Calculated results with some random noise added

[approximate HSE06] diamond cubic Si, F in an interstitial position neighboring substitutional Se: pairing energy (Fermi level at the valence band maximum, positive = bound) = 0.05 eV
[approximate HSE06] hexagonal La2O3 (space group P-3m1), H in an interstitial position neighboring a La vacancy (remark: the host may rearrange around v_La–H_i(+1); the host may rearrange around v_La(0)): pairing energy (V_La^0 + H_i^1+ -> (V_La–H_i)^1+, positive = bound) = 0.8 eV